Neither calculated nor measured, every value below is a machine-learned model's estimate of what the named method would find. Some random noise has been added.

The estimated r2SCAN meta-GGA result for the interfacial segregation energy of the Hf interstitial at the interface of ZrVSi (relaxed from COD 9008332) on SiGe (110) (remark: an idealized interface) is about -2.84 eV.
The entry for one Te atom in place of a host Si atom at the junction of Hf2Pd and Si (100) (remark: an idealized interface) records the estimated r2SCAN meta-GGA best-site segregation energy as about -2.4 eV.
This section concerns interstitial vanadium at the buried interface of W-covered SiGe (100) (remark: an idealized interface), whose minimum segregation energy (interface minus semiconductor interior, at the most favourable site) in estimated r2SCAN meta-GGA is -2.5 eV.
[estimated r2SCAN meta-GGA] The bulk-to-interface segregation energy for a single Se atom replacing Si sitting between the Mo3Ge film and the SiGe (110) surface (remark: an idealized interface) is about -2.01 eV.
